# Predictions of a model fitted to DFT for possibly hypothetical materials

[an ML model of the study of adsorption in HSE06+D4 (starting from r2SCAN+rVV10's structures)] (110) chalcopyrite MgGeAs2 surface: HSE06-D4 adsorption energy of H2O = -1.20 eV
[ML-r2SCAN] (221) As3 La4 Se1 surface (Cmmm, no. 65): energy of adsorption of CH3 (r²SCAN meta-GGA) = 0.88 eV
[ML-r2SCAN] (111) Si6 Y4 Zn5 surface (Cmc2_1, no. 36): energy of adsorption of OH (r²SCAN meta-GGA) = -1.76 eV
[ML-RPBE] (10-14) In5 Mo15 N19 S6 surface (R-3c, no. 167): oxygen adsorption energy calculated with the RPBE functional = -0.20 eV
[ML-RPBE] (100) Ca1 Ge1 Ni1 surface (P4/nmm, no. 129): nitrogen adsorption energy calculated with the RPBE functional = -0.45 eV
[ML-r2SCAN] (211) scheelite-type ZrGeO4 surface: energy of adsorption of NH3 (r²SCAN meta-GGA) = -1.67 eV
[an ML model of the study of adsorption in HSE06 (starting from r2SCAN's structures)] (21-30) Cu1 Ga1 Li1 surface (P6_3/mmc, no. 194): DFT-HSE06 adsorption energy of atomic hydrogen = -0.28 eV
[ML-RPBE] (0001) Mo1 Ti7 surface (P-6m2, no. 187): oxygen adsorption energy calculated with the RPBE functional = -3.15 eV
[an ML model of the study of adsorption in HSE06+D4 (starting from r2SCAN's structures)] (101) Al2 S4 Sn1 surface (Pnma, no. 62): adsorption energy of hydrogen from HSE06 with the D4 dispersion correction = 0.23 eV
[an ML model of the study of adsorption in HSE06 (starting from r2SCAN's structures)] (120) ordered Hg0.25Zn0.75Te surface (Pmn2_1, no. 31): DFT-HSE06 adsorption energy of atomic oxygen = 2.02 eV
[ML-RPBE] (001) B4 Gd2 Nb1 surface (C2/m, no. 12): NH2 adsorption energy (RPBE) = -1.09 eV
[an ML model of the study of adsorption in HSE06+D4 (starting from r2SCAN's structures)] (110) Pd1 Re1 Ti2 surface (Fm-3m, no. 225): adsorption energy of hydrogen from HSE06 with the D4 dispersion correction = -1.28 eV
[an ML model of the study of adsorption in HSE06+D4 (starting from r2SCAN's structures)] (10-17) Al1 Cu1 O2 surface (R-3m, no. 166): adsorption energy of hydrogen from HSE06 with the D4 dispersion correction = 0.75 eV
[ML-RPBE] (001) Co1 Ga5 Gd1 surface (P4/mmm, no. 123): hydrogen adsorption energy calculated with the RPBE functional = 0.00 eV
[ML-RPBE] PdSiSe3 (P4212), (001) surface: oxygen adsorption energy calculated with the RPBE functional = 2.03 eV
[an ML model of the study of adsorption in HSE06+D4 (starting from r2SCAN's structures)] (110) ordered Ti0.5Zr0.5C surface (P4/mmm, no. 123): HSE06-D4 adsorption energy of OH = -0.19 eV
[ML-r2SCAN] (102) Al2 Pt8 Si1 surface (C2/m, no. 12): DFT-r2SCAN adsorption energy of atomic hydrogen = -0.61 eV
[an ML model of the study of adsorption in HSE06+D4 (starting from r2SCAN+rVV10's structures)] (001) La4 Pd1 Zn3 surface (Pmm2, no. 25): adsorption energy of chlorine from HSE06 with the D4 dispersion correction = -2.96 eV
[an ML model of the study of adsorption in HSE06 (starting from r2SCAN's structures)] CdO (Fm-3m), (100) surface: HSE06 adsorption energy of HCOO = 0.13 eV
[ML-r2SCAN] (0001) Cd5 Si3 surface (P6_3/mcm, no. 193): energy of adsorption of NH2 (r²SCAN meta-GGA) = -0.12 eV
[an ML model of the study of adsorption in HSE06+D4 (starting from r2SCAN's structures)] (121) B2 S4 Sr1 surface (I4/m, no. 87): HSE06-D4 adsorption energy of CO = -0.58 eV
[ML-r2SCAN] (112) Pt1 Rh3 surface (I4/mmm, no. 139): DFT-r2SCAN adsorption energy of atomic hydrogen = -0.64 eV
[ML-RPBE] (10-2) Ge1 In3 Ti6 surface (P2_1/m, no. 11): carbon adsorption energy calculated with the RPBE functional = 0.76 eV
[ML-r2SCAN] (0001) Ca2 Ni3 P1 surface (R-3m, no. 166): energy of adsorption of CH3 (r²SCAN meta-GGA) = 0.10 eV
[ML-RPBE] Zr2RhP2 (P63/mmc), (10-14) surface: hydrogen adsorption energy calculated with the RPBE functional = -0.88 eV
[ML-RPBE] (10-11) Co3 Mg2 Ti4 V6 W6 surface (R-3m, no. 166): CH3 adsorption energy (RPBE) = -0.05 eV
[ML-RPBE] (0001) Ag2 Au1 Ba1 surface (R3m, no. 160): CO adsorption energy (RPBE) = -0.43 eV
[an ML model of the study of adsorption in HSE06+D4 (starting from r2SCAN's structures)] (001) B1 Fe4 Pd5 surface (Cm, no. 8): HSE06-D4 adsorption energy of CO = -1.30 eV
[ML-BEEF-vdW, on RPBE's structures] (112) Al3 Pd1 Sr1 surface (I4mm, no. 107): N adsorption energy (BEEF-vdW) = -1.12 eV
[ML-RPBE] (111) Ba2 O6 Te1 Zn1 surface (Fm-3m, no. 225): hydrogen adsorption energy calculated with the RPBE functional = 0.01 eV
[ML-r2SCAN] Hf3N (R-3c), (11-20) surface: energy of adsorption of OH (r²SCAN meta-GGA) = -2.86 eV
[an ML model of the study of adsorption in HSE06 (starting from r2SCAN's structures)] (0001) C1 Ga1 Mn2 surface (P6_3/mmc, no. 194): DFT-HSE06 adsorption energy of atomic nitrogen = -0.67 eV